# Estimates from a network trained on simulations for possibly hypothetical materials

At the ML-r2SCAN+rVV10 level, iridium(110)/tin diselenide monolayer shows a W$_{ad}$ (unrelaxed) of 4.9 J/m^2.

At the ML-r2SCAN+rVV10 level, niobium nitride (100)/titanium trisulfide monolayer shows a W$_{ad}$ (unrelaxed) of 2.4 J/m^2.

At the ML-r2SCAN+rVV10 level, monolayer ZrNCl on HfSiS shows a W$_{ad}$ (unrelaxed) of 0.2 J/m^2.

According to ML-r2SCAN+rVV10, hafnium nitride (100)/antimony telluride monolayer has a W$_{ad}$ (unrelaxed) of 1.6 J/m^2.